ScGa2Co2 (Fm-3m)
functional: ML-r2SCAN meta-GGA
CIE L*: 76.3

MgWPd6 (P4/mmm)
functional: ML-r2SCAN meta-GGA
total density of states (TDOS) at EF: 0.315 per eV per atom